Machine-learning estimates, not calculations

According to surrogate r²SCAN+rVV10, a film of Pnma molybdenum trioxide (100) on P21/m PbTi3O7(100) has a work of separation (WoS) of 0.28 J/m^2.
At the surrogate r²SCAN+rVV10 level, a film of P63/mmc molybdenum disulfide (0001) on P63/mmc potassium phosphide (10-10) shows a work of separation (WoS) of 0.48 J/m^2.